Sr2HfScCu4 [Pmc2_1] by ML-DFT-r2SCAN -> G-modulus 21.6 GPa